# Machine-learning estimates for known or invented materials (not first-principles results)

Calculations on monoclinic BP3O6 [C2, monoclinic] with ML-HSE06 yield a predicted band gap of 4.57 eV.

With ML-r²SCAN+rVV10, we obtain for MgO-doped SiO2 glass (12 mol% MgO) (remark: a learned potential made the glass) a per-atom formation energy of -2.96 eV per atom.